## La2Zr3O9 [P21/m]
ML-r2SCANh, of the electrons alone, at long wavelengths results
refractive index (RI): 2.06

## BaTlBi [F-43m]
ML-r2SCAN+rVV10 results
energy separation to the next conduction band: 0.55 eV

## Sm2Ni2Zn [P4/mbm]
ML-r2SCAN results
unscreened free-electron (Drude) plasma energy: 3.72 eV

## AgInGeS4 [I-4]
ML-r2SCAN+rVV10 and r2SCAN results
Frohlich constant for electrons: 0.65

## AlF3 [R-3c], O(F) center, in the growth environment that most promotes this defect
ML-r2SCAN with HSE06 band edges results
remark: further charges may be stable
formation energy E_f of the defect with charge 0 for a Fermi level at the top of the valence band: 1.93 eV

## WMoRh6 [P-6m2]
ML-r2SCAN results
elastic tensor component C13: 188 GPa

## TlYMgBr6 [P312]
ML-r2SCAN+rVV10 results
conduction-band effective mass parallel to the ab plane: 1.72 m_0

## MgRuRhBa [P6_3/mmc]
ML-r2SCAN results
average imaginary part of the interband relative permittivity (800–2500 nm): 22.2